YTiSi2O7 (C2) / ML-r2SCAN+U / hole mass: 32 m_e